These calculated values have been blurred a little, so none is exact

Si-vacancy-assisted migration of Si-site S in 4H-SiC (1+ charge state, unpaired electrons: 1) was studied in approximate DFT (r2SCAN), where its migration barrier within the (0 0 1) plane equals 5.96 eV.

Within approximate DFT (r2SCAN), He migration by the interstitial mechanism in HfO2 (Pca21) (polar orthorhombic, charge 0) is found to have a migration energy barrier along the [0 0 1] direction of 1.58 eV.

La incorporated on the Al sublattice complexed with Ga incorporated on the Al sublattice (La_Al–Ga_Al) in α-Al2O3 was studied in approximate hybrid DFT (HSE06), where its (1+/0) charge transition level above the VBM equals 0.85 eV.

Within approximate hybrid DFT (HSE06), N incorporated on the O sublattice complexed with N incorporated on the O sublattice (N_O–N_O) in beta-Ga2O3 (C2/m) is found to have a (2+/0) charge transition level above the VBM of 1.49 eV.

Within approximate hybrid DFT (HSE06), F migration by the vacancy mechanism in In2O3 (Ia-3) (bixbyite, on O's site, paired with a vacancy of O, charge +3) (remark: The guest and the vacancy have formal charges of one sign, so they may repel, and be kept together only by the definition) is found to have a migration barrier in all three dimensions of 0.65 eV.